Surrogate-model predictions

We ran ML-estimated r2SCAN+rVV10 on hexagonal NdGa2(10-11) with a tetragonal Pt2Si(112) overlayer and found that its interface separation energy is 2.86 J/m2. When cubic AgBr(100) with a cubic Cu3TaSe4(100) overlayer is calculated with ML-estimated r2SCAN+rVV10, the interface separation energy is 0.74 J/m2. When cubic SrTiO3(110) with a cubic TiIr3(110) overlayer is calculated with ML-estimated r2SCAN+rVV10 (remark: this method failed a lab check: work of separation), the interface separation energy is 2.31 J/m2. When tetragonal Cu2CdSnS4(001) with an orthorhombic FeP2(101) overlayer is calculated with ML-estimated r2SCAN+rVV10, the interface separation energy is 0.94 J/m2. When orthorhombic Pd2B(010) with a hexagonal YCo5(11-21) overlayer is calculated with ML-estimated r2SCAN+rVV10, the interface separation energy is 3.59 J/m2. We ran ML-estimated r2SCAN+rVV10 on cubic Li2S(110) with an orthorhombic YGe3(010) overlayer (remark: this method failed a lab check: work of separation) and found that its interface separation energy is 1.14 J/m2. We ran ML-estimated r2SCAN+rVV10 on Na(110) on SiC(11−20) (4H structure) (remark: this method failed its lab check) and found that its work of interfacial separation per unit area is 1.23 J/m2. We ran ML-estimated r2SCAN+rVV10 on tetragonal Ba2PbO4(001) with a rhombohedral NaRhO2(10-14) overlayer and found that its interface separation energy is 0.89 J/m2. When tetragonal IrO2(100) with a cubic Au(111) overlayer is calculated with ML-estimated r2SCAN+rVV10, the interface separation energy is 1.52 J/m2. When orthorhombic BaH2(001) with an orthorhombic SrZnO2(101) overlayer is calculated with ML-estimated r2SCAN+rVV10, the interface separation energy is 1.07 J/m2. We ran ML-estimated r2SCAN+rVV10 on monoclinic BaTi2O5(001) with a rhombohedral CaPdF6(11-20) overlayer and found that its interface separation energy is 0.78 J/m2. We ran ML-estimated r2SCAN+rVV10 on rhombohedral YI3(0001) with a tetragonal Sn(101) overlayer (remark: this method failed a lab check: work of separation) and found that its interface separation energy is 0.22 J/m2. When tetragonal HfO2(001) with a cubic Al(111) overlayer is calculated with ML-estimated r2SCAN+rVV10 (remark: this method failed a lab check: work of separation), the interface separation energy is 1.22 J/m2. We ran ML-estimated r2SCAN+rVV10 on tetragonal Sn(101) with a cubic Al(110) overlayer and found that its interface separation energy is 1.28 J/m2. When Pm-3m LuPd(100) on Fm-3m MgO(100) is calculated with ML-estimated r2SCAN+rVV10 (remark: this method failed a lab check: work of separation), the interface separation energy is 0.89 J/m2. When trigonal MgBe2N2(10-11) with a tetragonal BaWO4(001) overlayer is calculated with ML-estimated r2SCAN+rVV10, the interface separation energy is 0.66 J/m2.